Rough figures, taken from calculations and perturbed at random

{"formula": "CdTe", "case": "P hopping between interstitial positions, q=+1", "xc": "approximate r2SCAN", "remark": "At the highest saddle the closed shell isn't the lowest electronic state", "migration barrier for 3D diffusion [eV]": 0.56}
{"formula": "4H-SiC", "sg": "P63mc", "case": "S on C's site next to Ti on Si's site", "xc": "approximate HSE06", "binding energy of the complex (positive means attraction) for (S_C-Ti_Si)^{•} formed from S_C^{•} + Ti_Si^{×} [eV]": 1.65}